Estimates for ideal, clean interfaces

- rhombohedral Bi3Se4 (0001) deposited on rhombohedral Sb2TeSe2 (0001): ML-estimated r2SCAN+rVV10 (remark: this method failed a lab check: work of separation) work of separation 0.3 J m⁻²
- cubic nickel (111) deposited on cubic lead (110): ML-estimated r2SCAN+rVV10 work of separation 2.3 J m⁻²
- cubic PrCd (100) deposited on cubic gold (100): ML-estimated r2SCAN+rVV10 work of separation 3.02 J m⁻²
- cubic silver bromide (100) deposited on cubic copper(I) iodide (100): ML-estimated r2SCAN+rVV10 work of separation 0.58 J m⁻²
- Pm-3m HfRu(100) on Pm-3m ErMg(111): ML-estimated r2SCAN+rVV10 work of separation 3.98 J m⁻²
- niobium (110) bonded to Ta-terminated tantalum nitride (10−11) (tungsten carbide structure): ML-estimated r2SCAN+rVV10 (remark: this method has passed no lab check, and failed one on pairs that react) work of separation 4.58 J m⁻²
- nickel monoaluminide (110) bonded to dinickel boride (101) (CuAl2 structure): ML-estimated r2SCAN+rVV10 (remark: this method has passed no lab check, and failed one on pairs that react) work of separation 3.98 J m⁻²
- orthorhombic Ru5Si3 (010) deposited on cubic TiTc (100): ML-estimated r2SCAN+rVV10 work of separation 5.14 J m⁻²